Q: What does ML-r²SCAN give for a (2 0 -1)-oriented zirconium oxide phosphate surface (space group C2/m)?
A: The γ$_{surf}$ is 0.71 J m⁻².

Q: What does ML-HSE give for CsTcHP$_3$O$_{10}$ (space group C2/c)?
A: The high-frequency relative permittivity is 2.72.

Q: What does ML-r²SCAN give for a dilute Mo solute in Pd (space group Fm-3m)?
A: The enthalpy of solution from the pure element is -0.71 eV.

Task: estimate the ML-r²SCAN result for Na$_3$Pa$_2$NpN$_6$ (space group C2/m).
Answer: formation energy -1.34 eV/atom

Task: estimate the ML-r²SCAN result for a (1 0 0)-oriented GaInP$_2$ surface (space group P-4m2).
Answer: γ$_{surf}$ 0.76 J m⁻²

Task: estimate the ML-r2SCAN+rVV10 result for the GaBr$_3$ bilayer (remark: this method failed a lab check).
Answer: W$_{sep}$ 0.170 J m⁻²

Q: What does ML-r²SCAN give for La2Ni10AgSbPt2 (space group P4/mmm)?
A: The formation energy is -0.24 eV/atom.

Q: What does ML-r2SCAN+rVV10 give for Ca5Pd6Sn6 (space group R3m)?
A: The G is 27.4 GPa.

Task: estimate the ML-r2SCAN+U result for YBiLa$_6$(GaO$_3$)$_8$ (space group P2).
Answer: hole effective mass 2.82 m0

Q: What does ML-HSE06+D3 give for AgMn3F8 (space group P4/mbm)?
A: The estimated band gap is 2.13 eV.

Q: What does an ML model of a dielectric-dependent hybrid + spin-orbit coupling give for the β-(Al$_{0.375}$Ga$_{0.625}$)$_2$O$_3$/β-(Al$_{0.75}$Ga$_{0.25}$)$_2$O$_3$ heterojunction, coherently strained to (001)-oriented β-Al$_{0.5}$Ga$_{1.5}$O$_3$ (remark: this method failed a lab check)?
A: The ΔE$_v$ (β-Al$_{0.75}$Ga$_{1.25}$O$_3$ relative to β-Al$_{1.5}$Ga$_{0.5}$O$_3$) is 0.23 eV.

Q: What does ML-r2SCAN+rVV10 give for amorphous Zn38Sn34In15W13 oxide (remark: a learned potential made the glass)?
A: The Young's modulus is 100 GPa.